At the ML-r²SCAN+rVV10 with HSE06 band edges level, a ZnTe (110) [F4̄3m]/SrBiO₃ (010) [P2₁/c] junction shows a valence offset (film less substrate) of 0.53 eV.

At the ML-DFT-r2SCAN level, the (112̄1) Al₄MgSrGe₂ surface [P6̄2m] shows a work function of 3.85 eV.

At the ML-DFT-r2SCAN level, the (1-10) surface of Mg5TeSe3S [P1] shows an ionization energy of 6.22 eV.

At the ML-r²SCAN+rVV10 with HSE06 band edges level, the Cu (111)/CaMoO₄ (112) interface shows an electron barrier of 0.74 eV.

At the ML-DFT-r2SCAN level, the (010) Pt₅ZnHf₂ surface [Pbam] shows a surface energy of 1.90 J/m².

At the ML-r²SCAN+rVV10 level, Pnnm RuSb2(010) on P-6m2 WC(10-10) (remark: this method failed a lab check) shows a work of separation of 2.13 J/m².

At the ML-r²SCAN with HSE06 band edges level, the H interstitial in lanthanum tantalate [P2₁/c] (at the chemical potential limit most favorable to the defect) (remark: further charges may be stable) shows a formation energy with Fermi level in mid gap of 0.14 eV.

At the ML-optB86b-vdW level, Mn₂Bi₄O₉C [Fmm2] shows a formation energy of -1.40 eV per atom.

According to an ML model of a learned potential, a-Si₀.₄₆Sr₀.₃Al₀.₂₄O₁.₅₈ has a density of 3.13 g/cm³.

According to ML-r²SCAN+rVV10 with HSE06 band edges, Ru (0001) [P6₃/mmc] on InPO₄ (011) [Cmcm] (remark: this method failed a lab check) has an electron barrier of 1.53 eV.

According to ML-r²SCAN with HSE06 band edges, an Y-site vacancy in yttrium niobate [P2/c] (at the chemical potential limit most favorable to the defect) (remark: further charges may be stable) has a formation energy with Fermi level in mid gap of 2.83 eV.

At the ML-DFT-PBEsol level, Hf3TiN5 [Cmc21] shows a shear modulus of 142 GPa.

At the ML-DFT-r2SCAN level, ThNb₆B₂Pt₂C₄ [I4/mmm] shows a shear modulus of 121 GPa.

According to ML-DFT-r2SCAN, Zr₃Au deposited on CdTe (001) has an interface energy of 0.05 J/m².

At the ML-DFT-HSE06 level, Ba4AlPt3O12 [C2/m] shows a predicted band gap of 0.03 eV.

According to ML-DFT-r2SCAN, the (110) Rh₉MoNb₂ surface [P4/mmm] has an adsorption energy of CO by r2SCAN of -2.33 eV.

At the ML-DFT-r2SCAN level, Cd₃Si₃Cl₂ [Cmcm] shows an electron effective mass of 0.256 electron masses.

At the ML-r²SCAN+rVV10 level, the Re (0001)/SrSnO₃ (001) interface (remark: this method failed a lab check) shows a work of separation of 2.44 J/m².

At the ML-r²SCAN+rVV10 with HSE06 band edges level, Pm-3m LaPb3(100) on I-42d CuBS2(101) (remark: this method failed a lab check) shows an electron barrier of 1.35 eV.

At the ML-DFT-r2SCAN level, PtZnMgSe₄ [Imma] (T/K = 300) shows an isotopically pure lattice thermal conductivity of 9.5 W/(m K).

According to ML-HSE06 with spin–orbit coupling, the InGaSb (18.75% In)/GaAsSb (25% Sb) heterojunction, (001) orientation, at the in-plane lattice constant of GaSb (remark: this method failed a lab check) has a hole barrier from the first layer into the second of 0.18 eV.

At the ML-r²SCAN+rVV10 level, a PdBi₂ contact to 1L WSSe (S side down) shows a unrelaxed work of separation of 0.35 J/m².

At the ML-r²SCAN+rVV10 level, the (001) AgBaSeF surface [P4/nmm] (from the bulk band edges) shows an ionization energy of 5.29 eV.

At the ML-DFT-r2SCAN level, Bi₂SnRh₇Te₂ [C2/m] shows a bulk modulus of 113 GPa.

At the ML-r²SCAN+rVV10 level, the (011̄8) AlAuBa₂ surface [R3m] shows a work function of 2.60 eV.

According to ML-DFT-HSE06, a P interstitial in In₁₂Mg₈Te₅P₁₄ [R3̄] (remark: further charges may be stable) has a transition level above valence band (+1/0) of 0.68 eV.

At the ML-DFT-r2SCAN level, the (010) V₂NbSb surface [Pc] shows a work function of 4.12 eV.

At the ML-DFT-r2SCAN level, Rh₆CaSr₂Se₁₂ [Pnnm] shows an electronic permittivity of 14.5.

According to an ML model of the study of adsorption in HSE06 (starting from r²SCAN's structures), the (104) Ni₁₅MnSb₄ surface [P4/mmm] has an adsorption energy of H by HSE06 of -1.00 eV.

At the ML-DFT-r2SCAN level, Rh₂MoAg [P4/mmm] shows a shear modulus of 86 GPa.

At the ML-DFT-r2SCAN level, the (101̄1) Pt₆Ni₅Nb surface [P3₁21] shows a work function of 4.79 eV.

According to an ML model of a dielectric-dependent hybrid with spin–orbit coupling, the β-(In₀.₁₂₅Ga₀.₈₇₅)₂O₃/β-AlGaO₃ heterojunction, (2̄01) orientation, at the in-plane lattice constant of β-Al₀.₇₅Ga₁.₂₅O₃ (remark: this method failed a lab check) has an electron barrier from the first layer into the second of 0.97 eV.